compound, symmetry, functional, result
BaRh₃GeY, "I4/mmm, no. 139", ML-r2SCAN meta-GGA, colour parameter L* 76
Zn₃Pd₂Ba, "I422, no. 97", ML-r2SCAN meta-GGA, estimated E_gap with SO coupling 0.0 eV
Nb₃Sb₂Mo₄N₂, "R-3m, no. 166", ML-r2SCAN meta-GGA, stiffness coefficient c12 152 GPa
Zr2Ni5Si2Ge, P4/mbm, ML-r2SCAN meta-GGA, rms band velocity at the Fermi level 2.9 ×10⁵ m/s
Al2Si7C7N2, P3m1, ML-r²SCAN+rVV10 shifted to the HSE06 gap, direct absorption edge (α = 1 μm⁻¹) 4.4 eV
AuKCl₄, "I4/mcm, no. 140", ML-HSE06 hybrid DFT, birefringence Δn 0.13
Pd₂Ni₆Fe, "C2/m, no. 12", ML-r2SCAN meta-GGA, product of resistivity and mean free path 9 ×10⁻¹⁶ Ω m²
ordered Cs₀.₅Na₁.₅ZnAu, "C2/m, no. 12", ML-r2SCAN meta-GGA, unscreened free-carrier plasma energy ħω_p 3.8 eV
EuSiS₃, "P-1, no. 2", ML-r²SCAN+rVV10, fractional change in magnetic moment per fractional change in volume 0.0
GaSn₂MnO, "P4/mmm, no. 123", ML-r2SCAN meta-GGA, rms band velocity at the Fermi level 6.8 ×10⁵ m/s
Na₃VSe₃O₁₂, "R3c, no. 161", ML-r2SCAN meta-GGA, crystallographic density Dx 3.5 g/cm3
InIr₅Mg₂Si₂, "P4/mbm, no. 127", ML-r2SCAN meta-GGA, Im ε_inter at ħω = 2 eV 16